The (21-30) facet of hexagonal Ni2AsTe2 in P6_3/mmc, no. 194 was studied in an ML model of the study of adsorption in HSE06 (starting from r2SCAN's structures), where its ΔE_N* (HSE06) equals 1.62 eV. F-43m BP(110) on Pm-3m BaSnO3(100) was studied in ML-r2SCAN+rVV10 with HSE06 band edges, where its barrier height for holes going from the film to the substrate equals 2.10 eV. Within ML-r2SCAN meta-GGA, orthorhombic GaNi2Dy2 in Immm, no. 71 is found to have a shear elastic modulus of 37.7 GPa. The (0001) facet of rhombohedral ZrBaO3 in R-3, no. 148 was studied in ML-r2SCAN meta-GGA, where its ionization potential (IP) equals 3.14 eV. Within ML-r2SCAN meta-GGA, orthorhombic Mo3U2O15 in Cmcm, no. 63 is found to have an electron band mass of 14.7 m_0. monoclinic TiCa2Se4 in C2/m, no. 12 was studied in ML-r2SCAN+rVV10, where its estimated band-gap energy equals 0.56 eV. Within ML-r2SCAN meta-GGA, monoclinic MnNa4PO4 in P2_1/c, no. 14 is found to have a bulk elastic modulus of 56 GPa. Within ML-r2SCAN+rVV10, the (110) surface of Sr in Fm-3m is found to have a workfunction of 2.65 eV. An I-on-Se substitution in tetragonal Ga2SbSe4 in P4/nnc, no. 126 (in the growth that favours it most) was studied in ML-r2SCAN+rVV10 with HSE06 band edges (remark: further charges may be stable), where its formation energy for EF in the middle of the band gap equals 1.37 eV. Within ML-r2SCAN meta-GGA, Pr5Ti5Si7 in C2/m is found to have an ωp of 1.48 eV. monoclinic NaGeC2O4F in P2_1/c, no. 14 was studied in ML-r2SCAN+rVV10, where its electron band mass equals 4.4 m_0. Within ML-r2SCAN meta-GGA, monoclinic VNbSb2Ge4 in Cm, no. 8 is found to have an ωp of 2.11 eV.